Values estimated by a neural network for materials that may not exist (not first-principles results):

Crystal & Space group & Case & Theory & Remark & Result \\
\hline
orthorhombic Ag$_{2}$O$_{3}$(010) on a monoclinic Nb$_{2}$O$_{5}$(100) substrate & - & - & ML-r²SCAN+rVV10 with HSE06 band edges & - & valence band discontinuity ΔE$_{v}$ (positive if higher in Ag$_{2}$O$_{3}$) 0.22 eV \\
CuPtS$_{2}$ & C2/m & - & ML-r²SCAN+rVV10 & - & mean linear CTE at 300 K 8.5 ×10⁻⁶ K⁻¹ \\
Ac2InGe2 & Pmma & (011) surface & ML-r²SCAN & - & work function 3.07 eV \\
amorphous Se83Na11Ba6 oxynitride with 68% N & - & - & ML-r²SCAN & a learned potential made the glass & static relative permittivity 9.5 \\
Na$_{3}$Pa$_{2}$NbN$_{6}$ & P-1 & - & ML-r²SCAN & - & estimated E$_{g}$ 2.06 eV \\
Rb$_{2}$Ba$_{2}$CoF$_{4}$ & P-1 & - & ML-r²SCAN+U & - & bulk modulus K 25.6 GPa \\
Ir & Fm-3m & dilute Ti solute & ML-r²SCAN & - & E$_{sol}$ relative to the pure solute element -2.86 eV \\
Cr$_{11}$O$_{15}$Cl$_{3}$ & R-3 & - & ML-r²SCAN+U+rVV10 and HSE06 & - & high-frequency dielectric constant 4.32 \\
cubic Nb(110) covered by cubic MgAl$_{2}$O$_{4}$(110) & - & - & ML-r²SCAN+rVV10 & this method failed a lab check & work of separation per unit area 2.21 J m⁻² \\
KSbO$_{3}$/PbTiO$_{3}$ heterojunction on a (001) SrTiO$_{3}$ substrate & - & - & an ML model of a dielectric-dependent hybrid + SOC & this method failed a lab check & conduction band discontinuity ΔE$_{c}$ (positive if higher in PbTiO$_{3}$) 2.46 eV \\
LuMg$_{4}$Mn$_{2}$W$_{2}$O$_{11}$ & F-43m & (110) facet & ML-r²SCAN & - & valence band maximum below the vacuum level 3.46 eV \\
crystalline Cd$_{3}$Al/HfO$_{2}$ gate stack & - & - & ML-r²SCAN & a learned potential made the glass & unrelaxed work of separation 1.12 J m⁻² \\